Estimated by a model fitted to DFT

| Formula | Functional | Remark | Interface separation energy [J/m2] |
|---|---|---|---|
| I-42d CdSnP2(110) on Pnma GdAlO3(100) | ML-predicted r2SCAN+rVV10 | - | 0.6 |
| Pm-3m LaSn₃(110) deposited on C2/m Nb₂Se(100) | ML-predicted r2SCAN+rVV10 | - | 1.5 |
| P63/mmc Pt2Si3(0001) on Fm-3m HfB12(111) | ML-predicted r2SCAN+rVV10 | - | 3 |
| P6₃/mmc Re(10-10) deposited on R-3c Al₂O₃(0001) | ML-predicted r2SCAN+rVV10 | this method failed a lab check: work of separation | 1.7 |